Properties predicted by machine learning for materials that may not exist (not first-principles results)

ML-r2SCAN+rVV10 predicts that Pa2Zn3Ir3 (Pm-3m) has a bulk modulus of 171 GPa.